These calculated values have been blurred a little, so none is exact

Within approximate HSE, Y on Hf's site next to Zr on Hf's site in monoclinic HfO2 (P21/c) is found to have a transition level above valence band (0/-1) of 0.67 eV.

A Be–Al defect pair (Be_Si–Al_Si) in 4H-CSi was studied in approximate HSE, where its transition level above valence band (-2/-3) equals 1.46 eV.